{"compound": "Nb2Mg", "space_group": "P2_1/m, #11", "system": "(11-1) surface plane", "method": "ML-r2SCAN+rVV10", "work function φ [eV]": 3.9}
{"compound": "Au3Pd7BiSr3", "space_group": "I4/mmm, #139", "method": "ML-r2SCAN meta-GGA", "bulk modulus K [GPa]": 90}
{"compound": "C12H11ClAu4O2", "space_group": "P-1, #2", "method": "ML-r2SCAN+rVV10", "estimated band-gap energy [eV]": 2.3}
{"compound": "SrO(100) [Fm-3m] with a MoO3(100) [Pnma] overlayer", "method": "ML-r2SCAN+rVV10 with HSE06 band edges", "hole barrier from the film into the substrate [eV]": -1.9}